Estimates, from a fitted model

# ML-estimated band gap [electron volts]; ML-estimated highest zone-center phonon frequency [cm⁻¹]
Cs$_9$In$_3$Ge$_3$As$_4$P$_6$ = 1.4 372
BaRbGa$_5$O$_9$ = 4.3 843
SrCoSeF (P4/nmm, no. 129) = 1.2 323
CuIn$_{0.27}$Ga$_{0.73}$S$_{1.9}$Se$_{0.1}$ = 2.0 373
Ba$_2$HgS$_3$ = 2.4 294
NaTm$_{0.6}$Sc$_{0.4}$O$_2$ = 6.0 550
MgRb$_2$Cl$_4$ = 7.5 305
Sm$_{0.2}$Dy$_{0.8}$FeO$_3$ = 2.0 667
EuTb$_{1.2}$Er$_{0.8}$O$_4$ = 2.4 581
Ba$_2$MnZn$_2$P$_2$O$_2$ = 1.2 460
Na2TeMoO6 = 3.8 928
Pb$_3$CaTi$_{0.2}$Ta$_{1.8}$O$_9$ = 3.6 858
Ge$_{0.94}$Fe$_{0.06}$Te = 0.65 163
Ag$_{0.65}$Bi$_{0.3015}$La$_{0.1485}$I$_2$ = 1.9 156
LiAuI4O12 = 2.6 870
SrLaSn$_4$N$_7$ = 1.9 726
Li$_3$FeC$_6$N$_6$ = 4.2 2143
PrMnSe$_{0.1}$O$_{2.9}$ = 1.6 625
Cu$_2$Ag$_2$SnS$_4$ (Ibam, no. 72) = 1.2 348
BiSb2S4Cl = 1.5 327
cesium hafnium bromide (Cs$_2$HfBr$_6$) = 4.2 216
Cs$_3$LiMgSb$_2$ = 1.2 431
Cd$_2$H$_9$C$_6$ClO$_{12}$ = 5.0 2998
TaAgS$_2$O$_7$ = 3.6 1183
C2/c Cs2Pt2S3 = 1.9 402
P$_2$Te$_3$ = 1.0 326
Sn$_{0.9}$Hf$_{0.1}$BiTe$_3$ = 0.22 165
MnIn$_2$BaS$_5$ = 2.0 376
K$_3$Ti$_4$O$_7$ = 1.1 606
CsPd$_{0.87}$Ge$_{0.13}$Br$_3$ (Pm$\bar{3}$m, no. 221) = 1.4 249
LiHFeSbO5 = 2.4 1495
SrAg$_2$Ti$_2$Te$_4$S$_2$ = 0.31 343